ML-r2SCAN gives Pd4Al3Si [R3] a plasma frequency ω_p of 4.47 eV.
ML-r2SCAN predicts that a (101)-oriented surface of Ga3ZnCa2 [Fmmm] has a surface formation energy of 0.92 J/m^2.
ML-r2SCAN predicts that Cs2TiI6O18 [R-3] (at a temperature of 300 K) has an isotope-pure lattice thermal conductivity (LTC) of 1.08 W/(m K).
ML-HSE06+D3 predicts that ordered Zr0.5Ti0.5Se2 [P-3m1] has an estimated E_g of 0.30 eV.